tetragonal Sr2CdZn2Se5 [I-4m2] / ML-r²SCAN+rVV10 / electron DOS mass mde 0.197 mₑ
TiSi2(010) [Fddd]/cubic KZnF3(100) interface / ML-r²SCAN+rVV10 / shortest distance across the interface 1.80 Å
monoclinic LiGaCl4 [P2] / ML-r²SCAN+rVV10 / mean sound speed 1.86 km/s
Si2TeS6 [C2/m], at 300 K / ML-r²SCAN+rVV10 / median group velocity vg of the heat carriers 2.61 km/s